Estimated by a model fitted to DFT

Formula, Method, Work of separation [J/m²]
PdCoO2(0001) [R-3m] on a sodium(110) [Im-3m] substrate, ML-predicted r²SCAN+rVV10, 3.5
aluminum(100) [Fm-3m] on a tantalum disilicide (10-10) [P6_422] substrate, ML-predicted r²SCAN+rVV10, 2.7